# Surrogate-model predictions

When Ga3O7Sb [R3m] is calculated with ML-r2SCAN, the maximum effective transverse piezoelectric coefficient e_31,f is 0.6 C/m². When MgTe2Zn [P-4m2] is calculated with ML-r2SCAN+rVV10 and r2SCAN, the maximum effective transverse piezoelectric coefficient e_31,f is 0.06 C/m². When Cu4MnS7Sn2 [C2] is calculated with ML-r2SCAN and PBEsol+U, the maximum effective transverse piezoelectric coefficient e_31,f is 0.15 C/m². When YCo2Bi2AuS10 [P1] is calculated with ML-r2SCAN+rVV10 and r2SCAN, the maximum effective transverse piezoelectric coefficient e_31,f is 0.7 C/m².